formula; theory; remark; result
In0.25Al0.5Ga0.25N/In0.0625Al0.8125Ga0.125N on Al0.5Ga0.5N(0001); ML-HSE06 + spin-orbit coupling; this method failed a lab check; band offset VBM(In0.25Al0.5Ga0.25N) − VBM(In0.0625Al0.8125Ga0.125N) 0.5 eV
Ga0.6875In0.3125P/Ga0.5In0.5P (substrate: Ge(110)); ML-HSE06 + spin-orbit coupling; this method failed a lab check; band offset VBM(In0.3125Ga0.6875P) − VBM(In0.5Ga0.5P) 0.0 eV
Zn0.25Cd0.75S0.5Te0.5/AlSb0.875As0.125 (substrate: InP(110)); ML-HSE06 + spin-orbit coupling; this method failed a lab check; band offset VBM(Zn0.25Cd0.75S0.5Te0.5) − VBM(AlAs0.125Sb0.875) -0.9 eV
Al0.3125In0.6875P/In0.3125Ga0.6875As0.9375Sb0.0625 (substrate: GaAs(001)); ML-HSE06 + spin-orbit coupling; this method failed a lab check; band offset VBM(In0.6875Al0.3125P) − VBM(In0.3125Ga0.6875As0.9375Sb0.0625) -0.8 eV
Al0.3125Ga0.6875As0.4375P0.5625/Ge0.90625Si0.09375 (substrate: CdS0.125Se0.875(001)); ML-HSE06 + spin-orbit coupling; this method failed a lab check; band offset VBM(Al0.3125Ga0.6875As0.4375P0.5625) − VBM(Si0.09375Ge0.90625) -0.7 eV
Cd0.5625Zn0.4375Se/Hg0.5Cd0.3125Mg0.1875Se (substrate: GaAs(001)); ML-HSE06 + spin-orbit coupling; this method failed a lab check; band offset VBM(Zn0.4375Cd0.5625Se) − VBM(Hg0.5Cd0.3125Mg0.1875Se) -0.2 eV
AlSb/Ga0.3125Al0.6875As (substrate: GaAs(001)); ML-HSE06 + spin-orbit coupling; this method failed a lab check; band offset VBM(AlSb) − VBM(Al0.6875Ga0.3125As) 1.1 eV
In0.4375Al0.25Ga0.3125P/Zn0.75Mg0.25S0.25Se0.75 (substrate: AlAs0.5625P0.4375(110)); ML-HSE06 + spin-orbit coupling; this method failed a lab check; band offset VBM(In0.4375Al0.25Ga0.3125P) − VBM(Zn0.75Mg0.25S0.25Se0.75) 0.7 eV
Ga0.8125In0.1875Sb/Al0.25In0.75As (substrate: MgS0.5Se0.5(110)); ML-HSE06 + spin-orbit coupling; this method failed a lab check; band offset VBM(In0.1875Ga0.8125Sb) − VBM(In0.75Al0.25As) 1.0 eV
InSb/In0.25Al0.75As0.25Sb0.75 (substrate: AlP0.0625Sb0.9375(001)); ML-HSE06 + spin-orbit coupling; this method failed a lab check; band offset VBM(InSb) − VBM(In0.25Al0.75As0.25Sb0.75) 0.7 eV
GaAs/Cd0.6875Zn0.3125Se (substrate: AlP0.9375Sb0.0625(001)); ML-HSE06 + spin-orbit coupling; this method failed a lab check; band offset VBM(GaAs) − VBM(Zn0.3125Cd0.6875Se) 0.7 eV
In0.75Al0.25P0.8125Sb0.1875/In0.6875Ga0.3125As0.4375P0.5625 on InAs(001); ML-HSE06 + spin-orbit coupling; this method failed a lab check; band offset VBM(In0.75Al0.25P0.8125Sb0.1875) − VBM(In0.6875Ga0.3125As0.4375P0.5625) 0.0 eV
Al0.125Ga0.875As0.75Sb0.25/Cd0.125Mg0.875S on GaAs(110); ML-HSE06 + spin-orbit coupling; this method failed a lab check; band offset VBM(Al0.125Ga0.875As0.75Sb0.25) − VBM(Cd0.125Mg0.875S) 2.5 eV
Ge0.5625Si0.4375/Ga0.1875In0.8125P (substrate: Si(001)); ML-HSE06 + spin-orbit coupling; this method failed a lab check; band offset VBM(Si0.4375Ge0.5625) − VBM(In0.8125Ga0.1875P) 0.4 eV
Ge0.9375Si0.0625/Si0.125Ge0.75Sn0.125 (substrate: Si(001)); ML-HSE06 + spin-orbit coupling; this method failed a lab check; band offset VBM(Si0.0625Ge0.9375) − VBM(Si0.125Ge0.75Sn0.125) -0.2 eV
Ge/Si0.875Ge0.125 on Sn(001); ML-HSE06 + spin-orbit coupling; this method failed a lab check; band offset VBM(Ge) − VBM(Si0.875Ge0.125) 0.4 eV